These calculated values have been blurred a little, so none is exact

rock-salt MgO, Mg vacancy beside Sc substituting for Mg by approximate HSE06 → +2/+1 level, VBM-referenced 0.03 eV